Estimates, from a fitted model

Columns: ML-estimated thermal conductivity [W/(m K)]; ML-estimated incompressibility [GPa]
LiTbP2H2CO7 (P21/c) 1.63, 56
Rb2AgBr3 0.53, 17.1
NbIrSb 7.0, 176
Ba3.88P0.12Hf3S10 0.93, 70
Nd4Tm3B3O15 2.32, 152
HgI0.9Br0.1 0.388, 16.3
HfAu0.48Al1.52 15.9, 144
RbLuCl4 1.16, 18.7